Values estimated by a neural network for real and hypothetical materials:

Compound  Space group  Method  Remark  Top optical phonon [cm-1]
YSc2BiO6  C2, No. 5  ML-r2SCAN+U  without LO-TO splitting  623